Estimates for ideal, clean interfaces

crystal & method & remark & result \\
\hline
P31c Ge3N4(10-10) on Fm-3m PbF2(110) & surrogate r²SCAN+rVV10 & - & work of separation per unit area 1.3 J/m² \\
tetragonal MnIr(112) deposited on tetragonal NbP(103) & surrogate r²SCAN+rVV10 & - & work of separation per unit area 3.4 J/m² \\
cubic PdCu3(100) deposited on cubic LaNi2(111) & surrogate r²SCAN+rVV10 & - & work of separation per unit area 2.9 J/m² \\
cubic NdPt2(110) deposited on rhombohedral BiFeO3(11-20) & surrogate r²SCAN+rVV10 & this method failed a lab check: work of separation & work of separation per unit area 3.1 J/m² \\
cubic ZnS(111)A deposited on rhombohedral KErS2(0001) & surrogate r²SCAN+rVV10 & - & work of separation per unit area 0.4 J/m² \\
monoclinic Ni3Sn4(20-1) deposited on monoclinic YTaO4(001) & surrogate r²SCAN+rVV10 & this method failed a lab check: work of separation & work of separation per unit area 0.7 J/m² \\
Co(0001) on fluorite-type BaF2(110) & surrogate r²SCAN+rVV10 & this method failed a lab check: a work of adhesion's change between two substrates & interface separation energy 0.4 J/m² \\
cubic YRh2(110) deposited on cubic InAs(110) & surrogate r²SCAN+rVV10 & this method failed a lab check: work of separation & work of separation per unit area 2.3 J/m² \\
cubic HfW2(111) deposited on tetragonal Pt3Ge(101) & surrogate r²SCAN+rVV10 & - & work of separation per unit area 5.7 J/m² \\
orthorhombic Ba2ZnAs2(010) deposited on cubic NaCl(110) & surrogate r²SCAN+rVV10 & - & work of separation per unit area 0.5 J/m² \\
rhombohedral ZnPdF6(0001) deposited on cubic Rb2O(111) & surrogate r²SCAN+rVV10 & - & work of separation per unit area 1.7 J/m² \\
cubic AlSb(110) deposited on tetragonal AgAlTe2(101) & surrogate r²SCAN+rVV10 & - & work of separation per unit area 0.6 J/m² \\
tetragonal NbIr(101) deposited on rhombohedral KErTe2(10-14) & surrogate r²SCAN+rVV10 & this method failed a lab check: work of separation & work of separation per unit area 1.6 J/m² \\
P63/mmc Ti2AlC(0001) on Fm-3m Ir(111) & surrogate r²SCAN+rVV10 & - & work of separation per unit area 6.3 J/m² \\
tetragonal Ta2Ni(110) deposited on rhombohedral TeO3(0001) & surrogate r²SCAN+rVV10 & this method failed a lab check: work of separation & work of separation per unit area 8.6 J/m² \\
W(111) (Im-3m) deposited on hexagonal K3P(10-10) & surrogate r²SCAN+rVV10 & this method failed a lab check: work of separation & work of separation per unit area 1.1 J/m² \\